Estimated by a model fitted to DFT

Compound & Theory & Remark & Result \\
\hline
CsCl-type PrHg(111) on top of cubic Ca$_3$BiN(110) & ML-estimated r2SCAN+rVV10 & this method failed a lab check: work of separation & work per unit area to separate the interface into two free surfaces 1.6 J m⁻² \\
Pm-3m HoHg(110) on R3c Ag3AsSe3(11-20) & ML-estimated r2SCAN+rVV10 & this method failed a lab check: work of separation & work per unit area to separate the interface into two free surfaces 2 J m⁻² \\
cubic CoSi$_2$(111) on top of tetragonal CdZnTe$_2$(112) [zincblende (110)] & ML-estimated r2SCAN+rVV10 & this method failed a lab check: work of separation & work per unit area to separate the interface into two free surfaces 0.67 J m⁻² \\
P21/m TaSe3(001) on Fm-3m BaS(100) & ML-estimated r2SCAN+rVV10 & this method failed a lab check: work of separation & work per unit area to separate the interface into two free surfaces 0.45 J m⁻² \\
fcc Pt(100) on top of bcc K(100) & ML-estimated r2SCAN+rVV10 & - & work per unit area to separate the interface into two free surfaces 1.95 J m⁻² \\
tetragonal Ti$_4$O$_5$(101) on top of CsCl-type LiTl(100) & ML-estimated r2SCAN+rVV10 & - & work per unit area to separate the interface into two free surfaces 1.88 J m⁻² \\
P-6m2 MoP(10-10) on F-43m GaN(100) & ML-estimated r2SCAN+rVV10 & this method failed a lab check: work of separation & work per unit area to separate the interface into two free surfaces 3.39 J m⁻² \\
Pnma GdScO3(100) on Fm-3m Mg2Si(110) & ML-estimated r2SCAN+rVV10 & - & work per unit area to separate the interface into two free surfaces 1.22 J m⁻² \\
Pm-3m NiAl(110) on Cc BiScO3(010) & ML-estimated r2SCAN+rVV10 & this method failed a lab check: work of separation & work per unit area to separate the interface into two free surfaces 1.76 J m⁻² \\
tetragonal Ta$_3$B$_2$(111) on top of rhombohedral Pt$_2$Te$_3$(0001) & ML-estimated r2SCAN+rVV10 & - & work per unit area to separate the interface into two free surfaces 2.02 J m⁻² \\
B$_{27}$-TiB(001) on top of orthorhombic YCuS$_2$(100) & ML-estimated r2SCAN+rVV10 & this method failed a lab check: work of separation & work per unit area to separate the interface into two free surfaces 2.67 J m⁻² \\
monoclinic Pt$_5$Se$_4$(001) on top of B2 HoMg(110) & ML-estimated r2SCAN+rVV10 & - & work per unit area to separate the interface into two free surfaces 2.97 J m⁻² \\
hexagonal Cr$_2$AlC(0001) on top of orthorhombic FeP$_2$(001) & ML-estimated r2SCAN+rVV10 & this method failed a lab check: work of separation & work per unit area to separate the interface into two free surfaces 4.81 J m⁻² \\
hexagonal MoTe$_2$(0001) on top of zircon-type TbVO$_4$(100) & ML-estimated r2SCAN+rVV10 & - & work per unit area to separate the interface into two free surfaces 0.35 J m⁻² \\
rock-salt TbAs(100) on top of tetragonal Nb$_4$N$_5$(100) & ML-estimated r2SCAN+rVV10 & - & work per unit area to separate the interface into two free surfaces 1.6 J m⁻² \\
I4/mcm Pt3Ge(112) on P4/mmm CoPt(001) & ML-estimated r2SCAN+rVV10 & - & work per unit area to separate the interface into two free surfaces 4.21 J m⁻² \\
cubic TaN(100) on top of fcc Rh(100) & ML-estimated r2SCAN+rVV10 & - & work per unit area to separate the interface into two free surfaces 4.66 J m⁻² \\
Fm-3m Pd(100) on Pm-3m ScF3(100) & ML-estimated r2SCAN+rVV10 & this method failed a lab check: work of separation & work per unit area to separate the interface into two free surfaces 0.55 J m⁻² \\
I4/mmm In(101) on Fd-3m HfW2(100) & ML-estimated r2SCAN+rVV10 & - & work per unit area to separate the interface into two free surfaces 3.5 J m⁻² \\
CuAu(101)/anti-CdI2-type Ta$_2$C(0001) & ML-estimated r2SCAN+rVV10 & this method has passed no lab check, and failed one on pairs that react & reversible work per unit area to separate the interface into two free surfaces 4.09 J m⁻² \\
P-1 Ca2V2O7(001) on Fd-3m C(111) & ML-estimated r2SCAN+rVV10 & - & work per unit area to separate the interface into two free surfaces 1.78 J m⁻² \\
hexagonal Ru(0001) on top of orthorhombic IrGe(001) & ML-estimated r2SCAN+rVV10 & - & work per unit area to separate the interface into two free surfaces 3.79 J m⁻² \\
trigonal Ge$_2$As$_2$Te$_5$(0001) on top of hexagonal Li$_3$P(0001) & ML-estimated r2SCAN+rVV10 & - & work per unit area to separate the interface into two free surfaces 0.61 J m⁻² \\
P63/mmc Mg(10-10) on Fm-3m Ir2P(111) & ML-estimated r2SCAN+rVV10 & - & work per unit area to separate the interface into two free surfaces 2.92 J m⁻² \\